Estimated by a model fitted to DFT

estimated HSE06 run on 4H-SiC, nearest-neighbor pair of Se replacing a C atom and a Cl_C substitution (remark: shallow levels aren't counted) finished: thermodynamic 0/-1 level above the valence band = 2.94 eV
ML-HSE06 run on monoclinic ZrO2 (P21/c), nearest-neighbor pair of Hf on the Zr site and an As atom occupying an O site (remark: shallow levels aren't counted) finished: E(+7/+5) − E_VBM = 0.89 eV
surrogate HSE06 run on monoclinic HfO2, Lu on Hf's site next to interstitial N (remark: shallow levels aren't counted) finished: 0/-1 level relative to the VBM = 2.83 eV
surrogate HSE06 run on α-quartz SiO2, V_O-Li_i complex (remark: shallow levels aren't counted) finished: thermodynamic +1/0 level above the valence band = 5.91 eV